## solid solution of bromine in aluminum at a temperature of 500 K
ML-r2SCAN meta-GGA results
free energy of segregation to grain boundaries: -1.6 eV

## solid solution of phosphorus in molybdenum at a temperature of 900 K
ML-r2SCAN meta-GGA results
free energy of segregation to grain boundaries: -1.8 eV

## Sb in hcp Co at 700 K
ML-r2SCAN meta-GGA results
free energy of segregation to grain boundaries: -0.6 eV

## solid solution of ruthenium in aluminum at a temperature of 650 K
ML-r2SCAN meta-GGA results
free energy of segregation to grain boundaries: -0.5 eV

## Pd in Rh at 550 K
ML-r2SCAN meta-GGA results
free energy of segregation to grain boundaries: -0.2 eV

## solid solution of ruthenium in molybdenum at a temperature of 700 K
ML-r2SCAN meta-GGA results
free energy of segregation to grain boundaries: -0.9 eV

## Hg in Ta at 700 K
ML-r2SCAN meta-GGA results
free energy of segregation to grain boundaries: -0.5 eV

## N in Au at 550 K
ML-r2SCAN meta-GGA results
free energy of segregation to grain boundaries: -0.3 eV

## sulfur in hexagonal close-packed cobalt at 650 K
ML-r2SCAN meta-GGA results
free energy of segregation to grain boundaries: -0.9 eV

## solid solution of chromium in ruthenium at a temperature of 550 K
ML-r2SCAN meta-GGA results
free energy of segregation to grain boundaries: -0.2 eV

## solid solution of sulfur in aluminum at a temperature of 500 K
ML-r2SCAN meta-GGA results
free energy of segregation to grain boundaries: -1.1 eV

## solid solution of hydrogen in aluminum at a temperature of 650 K
ML-r2SCAN meta-GGA results
free energy of segregation to grain boundaries: -0.2 eV

## Tl in Al at 750 K
ML-r2SCAN meta-GGA results
free energy of segregation to grain boundaries: -0.7 eV

## solid solution of yttrium in aluminum at a temperature of 700 K
ML-r2SCAN meta-GGA results
free energy of segregation to grain boundaries: -0.9 eV

## solid solution of lead in platinum at a temperature of 800 K
ML-r2SCAN meta-GGA results
free energy of segregation to grain boundaries: -0.5 eV